Values estimated by a neural network for known or invented materials (not simulated directly)

Task: estimate the ML-r²SCAN+rVV10 result for hafnium oxysulfide in P213.
Answer: formation energy from the elements -2.83 eV atom⁻¹

Q: What does ML-PBE0 give for TlNO4 in Pmn21?
A: The formation energy from the elements is -0.41 eV atom⁻¹.

Q: What does ML-r2SCAN give for Ca5AuGa4 in P4/mmm?
A: The formation energy from the elements is -0.53 eV atom⁻¹.

Task: estimate the ML-HSE06 result for Y2CoVC4 in C2/m.
Answer: formation energy from the elements -0.35 eV atom⁻¹

Q: What does ML-HSE06 give for SrSbAlVO6 in P-1?
A: The formation energy from the elements is -2.48 eV atom⁻¹.

Q: What does ML-r²SCAN+rVV10 give for Mg3Sn2As3 in Amm2?
A: The formation energy from the elements is -0.39 eV atom⁻¹.

Task: estimate the ML-r2SCAN result for CaCu3Al2 in P6/mmm.
Answer: formation energy from the elements -0.27 eV atom⁻¹

Task: estimate the ML-r2SCAN result for Cs5B2C3O10 in Pbam.
Answer: formation energy from the elements -1.98 eV atom⁻¹

Q: What does ML-r2SCAN give for ordered Ba0.5Ca0.5ScGaO4 in Pnma?
A: The formation energy from the elements is -3.07 eV atom⁻¹.

Task: estimate the ML-r²SCAN+rVV10 result for Nb2Te2S in P21/m.
Answer: formation energy from the elements -0.81 eV atom⁻¹

Q: What does ML-r2SCAN give for Tm2RhIn5 in P4/mmm?
A: The formation energy from the elements is -0.59 eV atom⁻¹.

Q: What does ML-r2SCAN give for Ir4Ni3 in Pnma?
A: The formation energy from the elements is 0.05 eV atom⁻¹.

Q: What does ML-r2SCAN give for NiPd6Rh in Fm-3m?
A: The formation energy from the elements is 0.05 eV atom⁻¹.

Task: estimate the ML-r2SCAN result for HfZrSnC in P-6m2.
Answer: formation energy from the elements -0.85 eV atom⁻¹

Q: What does ML-r2SCAN give for Al2Hf4N3 in P-3m1?
A: The formation energy from the elements is -1.33 eV atom⁻¹.

Q: What does ML-r²SCAN+rVV10 give for Rb2LiInP2 in P21?
A: The formation energy from the elements is -0.62 eV atom⁻¹.